amorphous La58Sb29Al13 oxide was studied in ML-HSE (remark: a learned potential made the glass), where its predicted band gap Eg including band-tail states equals 4.59 eV.

Within ML-r2SCAN with HSE06 band edges, Al incorporated on the Zr sublattice (Al_Zr) in orthorhombic PbZrO3 (in the growth limit that most favours this defect) (remark: further charges may be stable) is found to have a defect formation energy at mid-gap of 0.25 eV.

amorphous Ge7As4Te89 was studied in ML-r2SCAN+rVV10 (remark: a learned potential made the glass), where its mass density equals 5.62 g/cm^3.

YAl7Mn16O40(O2)4 [P1] was studied in ML-HSE, where its predicted VBM–CBM gap equals 1.53 eV.

Ca2MnMoO6 [Fm-3m] was studied in ML-r2SCAN+U, where its electron band mass equals 1.69 m0.

Within ML-r2SCAN+rVV10, non-crystalline Sn0.54Si0.29Hf0.09In0.08O1.96 (remark: a learned potential made the glass) is found to have an energy of formation from the elements of -2.24 eV atom⁻¹.

Within ML-r²SCAN, the (0 4 1) surface plane of YGaB4 [Pbam] is found to have a surface energy per unit area of 1.69 J/m^2.

Within ML-r2SCAN with HSE06 band edges, Zr on Hf's site in BaHf2O5 [C2/m] (remark: further charges may be stable) is found to have a (+1/0) charge transition level above the VBM of 0.69 eV.

A neutral Li vacancy in Li4HfTe4 [P-43m] (Li-rich) was studied in ML-r²SCAN, where its formation energy equals 2.74 eV.

Within ML-r²SCAN, Mg2RuIrSn4 [Amm2] is found to have a predicted VBM–CBM gap of 0.00 eV.

Within ML-r²SCAN, non-crystalline Sb0.48Te0.43Ge0.09 (remark: a learned potential made the glass) is found to have a low-frequency dielectric constant of 41.8.

Within ML-r²SCAN, Sr2SnO4 [Cmce] is found to have an E_f of -2.67 eV atom⁻¹.